Surrogate-model predictions

1. c-Si, Sc–Cu complex (Sc_Si–Cuᵢ): surrogate HSE (remark: shallow levels aren't counted) charge-state transition level (0/+) referenced to the VBM 0.08 eV
2. 4H-SiC, Al–F complex (Al_C–F_C): ML-predicted HSE (remark: shallow levels aren't counted) charge-state transition level (-/0) referenced to the VBM 3.06 eV
3. O2 Zr1 (space group #137), Geᵢ migration, tetragonal, q = +4: ML-estimated HSE migration barrier 2.3 eV
4. α-quartz SiO₂, Cu–Cu complex (Cuᵢ–Cuᵢ): estimated HSE pair binding energy (Cuᵢ⁺ + Cuᵢ²⁺ -> (Cuᵢ–Cuᵢ)³⁺, positive = bound) -1.39 eV
5. Hf1 O2 (space group #29), Ba–Sn complex (Ba_Hf–Sn_Hf): ML-HSE (remark: shallow levels aren't counted) charge-state transition level (4-/2-) referenced to the VBM 4.93 eV
6. ordered Hf₀.₅Zr₀.₅O₂ (space group #7), Na–Ti complex (Na_Zr–Ti_Hf), an ordered alloy: ML-HSE pair binding energy (neutral pair from neutral constituents, positive = bound) 0.5 eV
7. sapphire (Al₂O₃), Re–Zn complex (Re_Al–Zn_Al): estimated HSE (remark: shallow levels aren't counted) charge-state transition level (3-/2-) under the CBM 0.29 eV
8. Ga1 N1 (space group #186), Ta–vacancy pair moving on the Ga sublattice, wurtzite, q = -2: estimated HSE migration barrier 2.51 eV
9. Ge1 O2 (space group #136), Coᵢ migration, rutile, q = +2: ML-r²SCAN migration barrier 0.48 eV
10. tetragonal SrTiO3 (space group I4/mcm), La on Sr's site next to interstitial C: ML-estimated HSE pair binding energy (La_Sr⁺ + Cᵢ²⁻ -> (La_Sr–Cᵢ)⁻, positive = bound) 0.24 eV
11. Ga2 O3 (space group #12), Se–vacancy pair moving on the O sublattice, β-phase, q = 0: ML-estimated r²SCAN migration barrier 3.69 eV
12. Ge-I, Li–Na complex (Liᵢ–Naᵢ): surrogate HSE pair binding energy (neutral pair from neutral constituents, positive = bound) 0.05 eV
13. zinc-blende ZnS (space group F-43m), C on Zn's site next to Sb on Zn's site: ML-HSE pair binding energy (neutral pair from neutral constituents, positive = bound) 0.77 eV
14. bixbyite In2O3 (space group Ia-3), Zn on In's site next to a vacancy of O: ML-HSE (remark: shallow levels aren't counted) charge-state transition level (+/2+) under the CBM 2.38 eV
15. YF3 (space group Pnma), B migration by the interstitial mechanism, orthorhombic, charge -1: ML-predicted r²SCAN migration barrier 1.07 eV
16. Cu2 O1 (space group #224), Inᵢ migration, cuprite, q = +3: ML-estimated r²SCAN migration barrier 0.56 eV